# Values estimated by a neural network for materials that may not exist

When W5Si3 on Si(111), with segregated Se is calculated with ML-r²SCAN with HSE06 band edges (remark: this method failed a lab check), the n-type Schottky barrier height is 0.36 eV.
When KCN3 (space group P1) is calculated with ML-HSE06 hybrid DFT, the enthalpy of formation is -0.11 eV/atom.
We ran ML-r2SCAN meta-GGA on ZnO(0001) contacted by ScPt and found that its γ_int is -3.50 J m⁻².
We ran ML-r2SCAN meta-GGA on Hf6Pt7Al16 (space group Fm-3m) and found that its modulus of rigidity is 92 GPa.
When Hf2Ga4CuPd (space group P3m1, no. 156) is calculated with ML-r2SCAN meta-GGA, the bulk elastic modulus is 133 GPa.
We ran ML-r2SCAN meta-GGA on InP(001) contacted by RhBi and found that its γ_int is 0.38 J m⁻².
We ran ML-r²SCAN+rVV10 with HSE06 band edges on the NiSi2(111)/arsenene monolayer junction (remark: this method failed a lab check) and found that its n-type Schottky barrier height is 0.75 eV.
When the GaAsSb (31.25% Sb)/GaAsSb (81.25% Sb) interface, (001) orientation, at the in-plane lattice constant of InP is calculated with ML-HSE06 + spin-orbit coupling (remark: this method failed a lab check), the VBO (GaAs0.6875Sb0.3125 relative to GaAs0.1875Sb0.8125) is -0.34 eV.
We ran ML-r2SCAN meta-GGA on Y6Mg23Sb (space group Fm-3m, no. 225) and found that its bulk elastic modulus is 43.8 GPa.
We ran ML-r²SCAN+rVV10 on C0.87H0.13 glass (mass density 2.653 g cm⁻³) (remark: a learned potential made the glass) and found that its modulus of elasticity in tension is 470 GPa.
We ran ML-r2SCAN meta-GGA on Ag4Te (space group Cmce) (remark: without LO-TO splitting) and found that its highest-frequency Γ mode without LO–TO splitting is 148 cm^-1.
When Sr2MgCo4Ga3 (space group P-4m2, no. 115) is calculated with ML-r2SCAN meta-GGA, the bulk elastic modulus is 63 GPa.
We ran ML-r²SCAN+rVV10 on SnO2-ZrO2-WO3 glass (molar ratio 53:33:14) (remark: a learned potential made the glass) and found that its ρ is 6.21 g cm⁻³.
We ran ML-r²SCAN+rVV10 on Lu2O3-Li2O-SiO2-ZrO2 glass (13.9 mol% SiO2, 12.2 mol% ZrO2 and 7.8 mol% Li2O, balance Lu2O3) (remark: a learned potential made the glass) and found that its modulus of elasticity in tension is 115 GPa.
When BaTi(AsO4)2 (space group P1, no. 1) is calculated with ML-r2SCAN meta-GGA, the enthalpy of formation is -2.28 eV/atom.
We ran ML-r²SCAN with HSE06 band edges on interstitial Zn in NaZn7Ge4O12 (space group P-1, no. 2) (under the most favorable growth conditions for the defect) (remark: further charges may be stable) and found that its defect formation enthalpy with the Fermi energy at midgap is 1.76 eV.
We ran ML-r2SCAN meta-GGA on Cu2BeGeTeS3 (space group Cm, no. 8) and found that its electron band mass is 0.38 m₀.
When Li incorporated on the Cd sublattice in BaCd3(CO3)4 (space group R32, no. 155) is calculated with ML-r²SCAN with HSE06 band edges (remark: further charges may be stable), the acceptor level (-/0) above Ev is 1.37 eV.
We ran ML-r²SCAN with HSE06 band edges on Ba vacancy in Ba3CaTi4O12 (space group P2/c) (in the growth that favours it most) (remark: further charges may be stable) and found that its defect formation enthalpy with the Fermi energy at midgap is 1.22 eV.
We ran ML-r2SCAN meta-GGA on ZnO(000-1) contacted by RhPb2 and found that its γ_int is 0.98 J m⁻².
When the interchange of one Nb atom and one Lu atom in Cs3Y3LuNbO10 (space group P2/c, no. 13) (charge: 0) is calculated with ML-r2SCAN meta-GGA, the E_f (close antisite pair) is 1.36 eV.
We ran ML-HSE06 hybrid DFT on Cd incorporated on the Si sublattice in Al2SiO5 (space group P-1, no. 2) (remark: further charges may be stable) and found that its acceptor level (-/0) above Ev is 1.72 eV.
We ran ML-r²SCAN+rVV10 on C15H12ClMoSe2S (space group P-1, no. 2) and found that its electron band mass is 6.5 m₀.
We ran ML-r²SCAN+rVV10 on Bi and Al on each other's sites in Ba2BiAlS5 (space group Cmc21) (charge: 0) and found that its E_f (close antisite pair) is 1.10 eV.
When AlGaO3 on top of WSe2 monolayer is calculated with ML-r²SCAN with hybrid band edges (remark: a learned potential made the glass; this method failed a lab check), the CBO (AlGaO3 relative to WSe2) is 0.14 eV.
When a stack with a mixed oxide of uranium (75%) and praseodymium (25%) between amorphous SiO2 and amorphous HfO2 is calculated with ML-r2SCAN meta-GGA (remark: a learned potential made the glass; this method failed a lab check; the HfO2 is largely crystalline), the Vt shift is -0.248 V.
When Mo3Au2Si4 (space group C2) is calculated with ML-r2SCAN meta-GGA, the enthalpy of formation is -0.21 eV/atom.
We ran ML-r²SCAN+rVV10 on a neutral Se monovacancy in Sr3Mg2As2Se2 (space group R-3m, no. 166) (under selenium-rich conditions) and found that its E_form is 5.29 eV.
We ran ML-r²SCAN+rVV10 on Ga4Cu8Se3O9 (space group P-43m, no. 215) and found that its estimated VBM–CBM gap is 0.00 eV.
When C9H10ClCuNO3P (space group P-1, no. 2) is calculated with ML-r²SCAN+rVV10, the effective hole mass is 15.7 m₀.
We ran ML-r2SCAN meta-GGA on N in W at 500 K and found that its free energy of solute segregation to grain boundaries is -2.88 eV.
We ran ML-r²SCAN+rVV10 on a Pd(111) coating on polar orthorhombic hafnia-structured HfO2(100) (remark: this method failed a lab check) and found that its work of interfacial separation per unit area is 1.34 J m⁻².